Estimates for ideal, clean interfaces

Formula  Theory  Work of separation (WoS) [J/m2]
film of BaTi₂O₅(10-1) [C2] on BaTiO₃(210) [P4mm]  ML-predicted r²SCAN+rVV10  1.94